Estimated by a model fitted to DFT

surrogate HSE06 run on InGaZnO4 (P2/m), Y on the In site beside substitutional Nb on the Ga sublattice, an ordered alloy finished: pair binding energy for a Fermi level at mid-gap = 0.14 eV
surrogate HSE06 run on CuAu-I ordered InGaAs2 (P-4m2), N_As-Cu_i complex, an ordered alloy finished: binding energy (positive if they attract) (Fermi level at the conduction band's bottom) = 0.12 eV
ML-estimated HSE06 run on HfZrO4 (Pc), C on Zr's site next to W on Hf's site, an ordered alloy finished: fixed-charge binding energy for C_Zr(-4) + W_Hf(-2) → C_Zr–W_Hf(-6) = 0.25 eV
ML-estimated HSE06 run on rutile SnO2 (P42/mnm), V_Sn-Li_i pair finished: energy lowering upon pairing, v_Sn(-3) + Li_i(+1) → v_Sn–Li_i(-2) = 3.06 eV
ML-predicted HSE06 run on α-Al2O3, C substituting for Al paired with a Cu atom at an interstitial site finished: charge-conserving binding energy for C_Al(+1) + Cu_i(+3) → C_Al–Cu_i(+4) = 0.3 eV
surrogate HSE06 run on ceria (CeO2) (Fm-3m), substitutional Re on the Ce site paired with interstitial C at nearest-neighbour distance finished: binding energy (positive if they attract) (Re_Ce(0) + C_i(-1) → Re_Ce–C_i(-1)) = 2.1 eV
ML-estimated HSE06 run on baddeleyite (ZrO2), C on the O sublattice directly beside the Zr monovacancy finished: pair binding energy for a Fermi level at mid-gap = 5.88 eV
ML-HSE06 run on 4H-SiC (P63mc), single Ge atom replacing C and a single Si vacancy on neighbouring sites finished: pair binding energy (Ge_C(0) + v_Si(0) → Ge_C–v_Si(0)) = 2.91 eV
ML-estimated HSE06 run on anatase TiO2 (I41/amd), one Sn atom in place of a host Ti atom directly beside a single Ag atom replacing Ti finished: binding energy at E_F = the host's own trapped hole's level = 0.1 eV
estimated HSE06 run on wurtzite GaN, 1NN complex of S on the N sublattice with the Li interstitial finished: binding energy (positive if they attract) (S_N(+1) + Li_i(+1) → S_N–Li_i(+2)) = -0.42 eV
ML-estimated HSE06 run on wurtzite AlN, complex of Ga at an Al site and Re on the Al site finished: binding energy (attraction positive) for Ga_Al(0) + Re_Al(-1) → Ga_Al–Re_Al(-1) = 0.02 eV
ML-HSE06 run on wurtzite ZnO, C on O's site next to Nb on Zn's site finished: equilibrium binding energy at the valence band's top = -1.77 eV
surrogate HSE06 run on diamond cubic Si, Pd substituting for Si paired with one O atom in an interstitial position at nearest-neighbour distance finished: E_B (neutral) = 0.57 eV
ML-predicted HSE06 run on diamond (C), Li in place of one C atom next to a C atom at an interstitial site finished: binding energy (attraction positive) for Li_C(0) + C_i(0) → Li_C–C_i(0) = 6.64 eV
ML-predicted HSE06 run on monoclinic HfO2, N on O's site next to N on O's site finished: binding energy (positive if they attract) (Fermi level at the host's own trapped hole's level) = -2.02 eV
surrogate HSE06 run on fluorite CaF2, Sb on Ca's site next to interstitial N finished: defect-pair binding energy for Sb_Ca(+1) + N_i(-1) → Sb_Ca–N_i(0) = 1.4 eV